Output of a DFT surrogate for possibly hypothetical materials (not simulated directly)

Formula & Functional & Gibbs free energy of grain boundary segregation [eV] \\
\hline
Rh alloyed with Se (T = 600 K) & ML-DFT (r2SCAN) & -1.1 \\
Ta alloyed with Cl (T = 800 K) & ML-DFT (r2SCAN) & -1.9 \\
Cu alloyed with Ca (T = 800 K) & ML-DFT (r2SCAN) & -1.3 \\
Al alloyed with Te (T = 700 K) & ML-DFT (r2SCAN) & -1.1 \\
Al alloyed with Zn (T = 800 K) & ML-DFT (r2SCAN) & -0.2 \\
Hf in Pd at 550 K & ML-DFT (r2SCAN) & 0.0 \\
Sb in Rh at 600 K & ML-DFT (r2SCAN) & -0.7 \\
Ru alloyed with Ti (T = 600 K) & ML-DFT (r2SCAN) & -0.3 \\
Sc in an hcp Co matrix (T = 650 K) & ML-DFT (r2SCAN) & -0.7 \\
Ir alloyed with Nb (T = 550 K) & ML-DFT (r2SCAN) & -0.3 \\
Y in Ni at 500 K & ML-DFT (r2SCAN) & -1.7 \\
Ag alloyed with Se (T = 450 K) & ML-DFT (r2SCAN) & -0.3 \\
Pd alloyed with Au (T = 900 K) & ML-DFT (r2SCAN) & -0.1 \\
Rh alloyed with O (T = 650 K) & ML-DFT (r2SCAN) & -1.2 \\
Mo alloyed with C (T = 700 K) & ML-DFT (r2SCAN) & -2.2 \\
Mo in an hcp Co matrix (T = 500 K) & ML-DFT (r2SCAN) & -0.3 \\
Co alloyed with Ge (T = 900 K) & ML-DFT (r2SCAN) & -0.3 \\
Au alloyed with Sc (T = 500 K) & ML-DFT (r2SCAN) & -0.2 \\
Al alloyed with S (T = 450 K) & ML-DFT (r2SCAN) & -1.1 \\
Al alloyed with Sn (T = 900 K) & ML-DFT (r2SCAN) & -0.6 \\
Ag alloyed with Na (T = 600 K) & ML-DFT (r2SCAN) & -0.3 \\
Ni alloyed with Zr (T = 500 K) & ML-DFT (r2SCAN) & -1.2 \\
Ir alloyed with K (T = 500 K) & ML-DFT (r2SCAN) & -2.1 \\
Pb in Ag at 600 K & ML-DFT (r2SCAN) & -0.3 \\